Machine-learning estimates, not calculations

| compound | space group | case | theory | result |
|---|---|---|---|---|
| β-Ga2O3 | C2/m | Mo on Ga's site next to interstitial Na | surrogate HSE06 hybrid DFT | E_bind (neutral pair from neutral constituents, positive = bound) 0.09 eV |
| 4H-SiC | - | Al–Bi defect pair (AlSi–BiSi) | estimated HSE06 hybrid DFT | E_bind (Al(Si)⁻ + Bi(Si)⁻ ⇌ (Al(Si)–Bi(Si))²⁻, positive = bound) -0.29 eV |
| theta-Al₂O₃ | - | Ti–Ni defect pair (Ti(Al)–Niᵢ) | ML-estimated HSE06 hybrid DFT | E_bind (Ti(Al)⁰ + Niᵢ⁰ ⇌ (Ti(Al)–Niᵢ)⁰, positive = bound) 0.52 eV |
| Ga1 In1 O4 Zn1 | P2/m, monoclinic | Al–Li defect pair (AlGa–LiGa), ordered alloy phase | ML-predicted HSE06 hybrid DFT | E_bind (neutral pair from neutral constituents, positive = bound) 0.08 eV |
| C | Fd-3m, cubic | Co–F defect pair (Coᵢ–Fᵢ) | surrogate HSE06 hybrid DFT | E_bind (Coᵢ⁰ + Fᵢ⁻ ⇌ (Coᵢ–Fᵢ)⁻, positive = bound) 0.73 eV |
| 2H-MoS₂ | P6₃/mmc, hexagonal | Al–N defect pair (AlMo–NS) | ML-estimated HSE06 hybrid DFT | E_bind (E_F at the VBM, positive = bound) 0.43 eV |
| β-Si₃N₄ | - | P–Zr defect pair (PSi–ZrSi) | ML-predicted HSE06 hybrid DFT | E_bind (E_F at the VBM, positive = bound) 0.28 eV |
| wurtzite GaN | P63mc | Sc on Ga's site next to Te on N's site | surrogate HSE06 hybrid DFT | E_bind (Sc(Ga)⁰ + Te(N)²⁺ ⇌ (Sc(Ga)–Te(N))²⁺, positive = bound) 0.23 eV |
| Hf1 O2 | Pca2₁, orthorhombic | B–N defect pair (BHf–NO) | estimated HSE06 hybrid DFT | E_bind (B(Hf)⁰ + N(O)³⁺ ⇌ (B(Hf)–N(O))³⁺, positive = bound) 3.86 eV |
| wurtzite AlN | P6₃mc, hexagonal | Li–Na defect pair (Li(Al)–Naᵢ) | ML-predicted HSE06 hybrid DFT | E_bind (neutral pair from neutral constituents, positive = bound) 5.84 eV |
| zinc-blende Si₀.₅Ge₀.₅ | F-43m, cubic | Nb–Fe defect pair (Nb(Ge)–Feᵢ), ordered alloy phase | ML-HSE06 hybrid DFT | E_bind (Nb(Ge)⁺ + Feᵢ⁺ ⇌ (Nb(Ge)–Feᵢ)²⁺, positive = bound) 0.07 eV |
| anatase TiO2 | I41/amd | La on Ti's site next to Sn on Ti's site | ML-HSE06 hybrid DFT | E_bind (La(Ti)⁺ + Sn(Ti)⁰ ⇌ (La(Ti)–Sn(Ti))⁺, positive = bound) 0.05 eV |
| diamond cubic Si | Fd-3m, cubic | Na–Si defect pair (Naᵢ–Siᵢ) | ML-predicted HSE06 hybrid DFT | E_bind (Naᵢ⁺ + Siᵢ⁻ ⇌ (Naᵢ–Siᵢ)⁰, positive = bound) 1.01 eV |
| wurtzite ZnO | P6₃mc, hexagonal | Na–Sc defect pair (NaZn–ScZn) | ML-estimated HSE06 hybrid DFT | E_bind (E_F at the VBM, positive = bound) 0.55 eV |
| monoclinic ZrO2 | P21/c | Ca on Zr's site next to Cd on Zr's site | surrogate HSE06 hybrid DFT | E_bind (Ca(Zr)⁰ + Cd(Zr)⁻ ⇌ (Ca(Zr)–Cd(Zr))⁻, positive = bound) 1 eV |
| α-quartz GeO₂ | P3₁21, trigonal | La–S defect pair (LaGe–SO) | surrogate HSE06 hybrid DFT | E_bind (La(Ge)⁰ + S(O)⁰ ⇌ (La(Ge)–S(O))⁰, positive = bound) 1.48 eV |
| zinc-blende InP | F-43m | interstitial O next to interstitial vanadium (V, which isn't a vacancy) | ML-predicted HSE06 hybrid DFT | E_bind (Oᵢ⁰ + vanadiumᵢ³⁺ ⇌ (Oᵢ–vanadiumᵢ)³⁺, positive = bound) 0.36 eV |
| rutile SnO₂ | P4₂/mnm, tetragonal | C–F defect pair (CO–FO) | ML-predicted HSE06 hybrid DFT | E_bind (C(O)²⁺ + F(O)⁺ ⇌ (C(O)–F(O))³⁺, positive = bound) -0.36 eV |
| hafnon (HfSiO₄) | - | N–Zr defect pair (NO–ZrSi) | estimated HSE06 hybrid DFT | E_bind (N(O)⁵⁺ + Zr(Si)⁰ ⇌ (N(O)–Zr(Si))⁵⁺, positive = bound) 0.9 eV |
| bixbyite In₂O₃ | - | Ca–H defect pair (Ca(In)–Hᵢ) | ML-predicted HSE06 hybrid DFT | E_bind (neutral pair from neutral constituents, positive = bound) 2.73 eV |
| sinoite (Si₂N₂O) | - | S–H defect pair (S(N)–Hᵢ) | surrogate HSE06 hybrid DFT | E_bind (S(N)⁺ + Hᵢ⁻ ⇌ (S(N)–Hᵢ)⁰, positive = bound) 1.75 eV |